Approximate values: calculated results with some random noise added.

Modelling the germanium-zinc pair (Ge_{In}–Zn_{In}) in cubic In2O3 with approximate DFT-HSE06, one finds that the binding energy (positive if they attract) (between neutral defects) is 1.74 eV.
Modelling Si on Hf's site next to W on Hf's site in HfZrO4 (Pc, an ordered alloy) with approximate DFT-HSE06, one finds that the binding energy (positive if they attract) (between neutral defects) is about -0.4 eV.
The value we adopt for the approximate DFT-HSE06 binding energy (positive if they attract) (between neutral defects) of the vacancy-hydrogen pair (V_{O}–H_{i}) in Mg1 O1 (remark: the atom fills the vacancy) is about 2.8 eV.
For the binding energy (positive if they attract) (between neutral defects) of Cl on C's site next to Ti on Si's site in 4H-SiC (P63mc), approximate DFT-HSE06 yields about 1.3 eV.
